Task: estimate the ML-RPBE result for the (210) surface of NiRhSi [Pnma].
Answer: adsorption energy of atomic hydrogen at the GGA-RPBE level -0.5 eV